Estimates from a network trained on simulations (not calculations):

Q: What does ML-r2SCAN+rVV10 give for Pd₃TiZr₂Cl₈F₁₆ (R3m, no. 160)?
A: The modulus of elasticity in shear is 15 GPa.

Task: estimate the ML-r2SCAN+rVV10 result for PdSnIn₃V₂Se₁₂ (C2/m, no. 12).
Answer: modulus of elasticity in shear 18 GPa

Q: What does ML-r2SCAN meta-GGA give for RhTi₃Zr₂ (R-3m, no. 166)?
A: The modulus of elasticity in shear is 49 GPa.

Task: estimate the ML-r2SCAN+rVV10 result for Li7V5Te2S16 (P63mc).
Answer: modulus of elasticity in shear 16 GPa

Task: estimate the ML-r2SCAN meta-GGA result for Ni₂Nb₄N (P4₂/n, no. 86).
Answer: modulus of elasticity in shear 98 GPa

Q: What does ML-r2SCAN meta-GGA give for TiY₈PoBr₂O₈ (P-1, no. 2)?
A: The modulus of elasticity in shear is 35 GPa.

Q: What does ML-r2SCAN+rVV10 give for BiSc₁₅LuBa₃P₁₈ (P-42m, no. 111)?
A: The modulus of elasticity in shear is 41 GPa.

Task: estimate the ML-r2SCAN meta-GGA result for Cu₃InSc₈Hf₄C₄ (P4/mmm, no. 123).
Answer: modulus of elasticity in shear 79 GPa

Q: What does ML-r2SCAN+U give for ZnHf₄P₆O₂₄ (R-3, no. 148)?
A: The modulus of elasticity in shear is 51 GPa.

Task: estimate the ML-r2SCAN+U result for Mo₃ScSrO₈ (P6₃mc, no. 186).
Answer: modulus of elasticity in shear 40 GPa

Task: estimate the ML-r2SCAN meta-GGA result for Au₆PdV (P4/mmm, no. 123).
Answer: modulus of elasticity in shear 30 GPa

Q: What does ML-r2SCAN+U+rVV10 give for CaZnCl₄ (Cmcm, no. 63)?
A: The modulus of elasticity in shear is 10 GPa.

Task: estimate the ML-r2SCAN meta-GGA result for In₂Pt₇Ca₃ (R-3m, no. 166).
Answer: modulus of elasticity in shear 54 GPa

Q: What does ML-r2SCAN+rVV10 give for ZrHfBr₈ (Cc, no. 9)?
A: The modulus of elasticity in shear is 8 GPa.

Q: What does ML-r2SCAN meta-GGA give for ZnWSi (Cmmm, no. 65)?
A: The modulus of elasticity in shear is 116 GPa.

Q: What does ML-r2SCAN+rVV10 give for Li₃B₃Se₈S₁₄ (P-1, no. 2)?
A: The modulus of elasticity in shear is 8 GPa.

Task: estimate the ML-r2SCAN meta-GGA result for Pt₄CuSc₅ (P4/mmm, no. 123).
Answer: modulus of elasticity in shear 47 GPa

Q: What does ML-r2SCAN meta-GGA give for AuCu₆Si (P-6m2, no. 187)?
A: The modulus of elasticity in shear is 48 GPa.

Q: What does ML-r2SCAN meta-GGA give for Zn₁₇Pu₂ (R-3m, no. 166)?
A: The modulus of elasticity in shear is 58 GPa.

Q: What does ML-r2SCAN meta-GGA give for Rb2K5Li5Ba5Mg6GeF36 (Cm)?
A: The modulus of elasticity in shear is 34 GPa.

Q: What does ML-r2SCAN+rVV10 give for Si₃C₁₃ (C2/c, no. 15)?
A: The modulus of elasticity in shear is 88 GPa.

Task: estimate the ML-r2SCAN meta-GGA result for LuTaC2 (R-3m).
Answer: modulus of elasticity in shear 186 GPa

Task: estimate the ML-r2SCAN meta-GGA result for Co₆Fe₂TeSe₈S₃ (P1, no. 1).
Answer: modulus of elasticity in shear 45 GPa

Q: What does ML-r2SCAN meta-GGA give for Hf₃Ba₂O₈ (C2/m, no. 12)?
A: The modulus of elasticity in shear is 42 GPa.

Task: estimate the ML-r2SCAN meta-GGA result for Ga₃RhY₃ (Cmcm, no. 63).
Answer: modulus of elasticity in shear 41 GPa

Q: What does ML-r2SCAN+rVV10 give for NbMg₂Sr (Cmcm, no. 63)?
A: The modulus of elasticity in shear is 20 GPa.

Q: What does ML-r2SCAN+rVV10 give for La₄AsNSe₂ (P2/m, no. 10)?
A: The modulus of elasticity in shear is 44 GPa.

Q: What does ML-r2SCAN meta-GGA give for YHf2N (P63/mmc)?
A: The modulus of elasticity in shear is 71 GPa.

Q: What does ML-r2SCAN meta-GGA give for Be₂BO₆N (P2₁, no. 4)?
A: The modulus of elasticity in shear is 33 GPa.

Task: estimate the ML-r2SCAN meta-GGA result for Rh₆Bi₂Ni₆Cu₃Ca₂ (R-3m, no. 166).
Answer: modulus of elasticity in shear 55 GPa

Task: estimate the ML-r2SCAN meta-GGA result for Mn₂MgSe₄ (Fd-3m, no. 227).
Answer: modulus of elasticity in shear 15 GPa

Task: estimate the ML-r2SCAN meta-GGA result for VCu₂AgSe₄ (Cc, no. 9).
Answer: modulus of elasticity in shear 15 GPa